Estimates for ideal, clean interfaces

ML-estimated r2SCAN+rVV10 predicts that the YSi₂ (103) [I4₁/amd]/Hf₅Te₄ (110) [I4/m] interface has a work of separation of 1.08 J m-2.
ML-estimated r2SCAN+rVV10 gives Sr(111) on LiGaO2(010) (β-NaFeO2 structure) (remark: this method failed a lab check: a work of adhesion's change between two substrates) a work of separation of 2.02 J m-2.
ML-estimated r2SCAN+rVV10 gives the Ti₂GaN (0001) [P6₃/mmc]/BeTe (111)A [F4̄3m] interface (remark: this method failed a lab check: work of separation) a work of separation of 2.53 J m-2.
ML-estimated r2SCAN+rVV10 gives Fm-3m AcH2(111) on P-3m1 ZrTe2(0001) a work of separation of 1.52 J m-2.
ML-estimated r2SCAN+rVV10 gives the Ti₂C (111) [Fd3̄m]/Ti (0001) [P6₃/mmc] interface a work of separation of 4.85 J m-2.
ML-estimated r2SCAN+rVV10 gives P4/mbm Mo3B2(201) on Pm-3m TbZn(110) a work of separation of 3.58 J m-2.
ML-estimated r2SCAN+rVV10 gives the Ni (111) [Fm3̄m]/PbBr₂ (101) [Pnma] interface (remark: this method failed a lab check: work of separation) a work of separation of 0.89 J m-2.
ML-estimated r2SCAN+rVV10 predicts that the V₂C (010) [Pbcn]/Ta (100) [Im3̄m] interface has a work of separation of 4.76 J m-2.
ML-estimated r2SCAN+rVV10 predicts that the RuAs₂ (101) [Pnnm]/ZnCl₂ (010) [Pna2₁] interface has a work of separation of 0.9 J m-2.
ML-estimated r2SCAN+rVV10 gives the Ti₂AlC (0001) [P6₃/mmc]/Cu₂CdSnS₄ (001) [I4̄2m] interface (remark: this method failed a lab check: work of separation) a work of separation of 3.49 J m-2.
ML-estimated r2SCAN+rVV10 predicts that I-42d CuGaSe2(101) on Fd-3m Ge(110) has a work of separation of 1.08 J m-2.
ML-estimated r2SCAN+rVV10 predicts that the Pd₃Te₂ (010) [Cmcm]/FeNi (001) [P4/mmm] interface has a work of separation of 2.82 J m-2.
ML-estimated r2SCAN+rVV10 predicts that the Cu (100) [Fm3̄m]/TlAgTe (001) [Pnma] interface (remark: this method failed a lab check: work of separation) has a work of separation of 1.55 J m-2.
ML-estimated r2SCAN+rVV10 predicts that the Nb₃Te (110) [Pm3̄n]/FeRh (111) [Pm3̄m] interface has a work of separation of 4.73 J m-2.
ML-estimated r2SCAN+rVV10 gives Cu(001) on CaMoO4(112) (scheelite structure) (remark: this method failed a lab check: a work of adhesion's change between two substrates) a work of separation of 0.76 J m-2.
ML-estimated r2SCAN+rVV10 gives the Pt₃Te₄ (0001) [R3̄m]/GaAs (111)B [F4̄3m] interface (remark: this method failed a lab check: work of separation) a work of separation of 0.51 J m-2.
ML-estimated r2SCAN+rVV10 gives the NiB (110) [Cmcm]/NaI (100) [Fm3̄m] interface (remark: this method failed a lab check: work of separation) a work of separation of 0.63 J m-2.
ML-estimated r2SCAN+rVV10 predicts that Pm-3n V3Sn(100) on I41/a HfGeO4(001) (remark: this method failed a lab check: work of separation) has a work of separation of 2.6 J m-2.
ML-estimated r2SCAN+rVV10 gives the LaMg₃ (100) [Fm3̄m]/Ti₅Si₃ (101̄0) [P6₃/mcm] interface a work of separation of 2.31 J m-2.
ML-estimated r2SCAN+rVV10 predicts that the TaSb₂ (101̄) [C2/m]/TiAl₃ (101) [I4/mmm] interface has a work of separation of 2.29 J m-2.
ML-estimated r2SCAN+rVV10 predicts that the ZrO₂ (001) [P4₂/nmc]/CaH₂ (001) [Pnma] interface has a work of separation of 1.09 J m-2.
ML-estimated r2SCAN+rVV10 gives the Rh (100) [Fm3̄m]/BiO₂ (100) [C2/c] interface (remark: this method failed a lab check: work of separation) a work of separation of 2.11 J m-2.
ML-estimated r2SCAN+rVV10 gives the Th₂N₂Te (103) [I4/mmm]/SnS (100) [Pnma] interface a work of separation of 0.61 J m-2.
ML-estimated r2SCAN+rVV10 predicts that the NbSi₂ (101̄0) [P6₂22]/TaIr₃ (100) [Pm3̄m] interface has a work of separation of 5.03 J m-2.
ML-estimated r2SCAN+rVV10 predicts that Fm-3m InTe(110) on P-6m2 WN(10-10) has a work of separation of 0.63 J m-2.
ML-estimated r2SCAN+rVV10 predicts that the Fe₃Al₂Si₄ (010) [Cmcm]/Pt₂Si (101) [I4/mmm] interface has a work of separation of 3.02 J m-2.
ML-estimated r2SCAN+rVV10 predicts that Fm-3m Pt(100) on R-3m CuRhO2(01-12) (remark: this method failed a lab check: work of separation) has a work of separation of 2.5 J m-2.
ML-estimated r2SCAN+rVV10 gives the SrTl (100) [Pm3̄m]/Ba₃In₂O₆ (001) [I4/mmm] interface (remark: this method failed a lab check: work of separation) a work of separation of 1.46 J m-2.
ML-estimated r2SCAN+rVV10 gives the WN (0001) [P6̄m2]/TaGe₂ (101̄1) [P6₂22] interface a work of separation of 4.53 J m-2.
ML-estimated r2SCAN+rVV10 gives the PtTe₂ (0001) [P3̄m1]/LaZn (110) [Pm3̄m] interface a work of separation of 1.49 J m-2.
ML-estimated r2SCAN+rVV10 predicts that V₂C (110) with a CoAl (110) overlayer (remark: this method has passed no lab check, and failed one on pairs that react) has a work of separation of 3.97 J m-2.
ML-estimated r2SCAN+rVV10 gives the TiAl (110) [P4/mmm]/MnGa (001) [P4/mmm] interface a work of separation of 4.15 J m-2.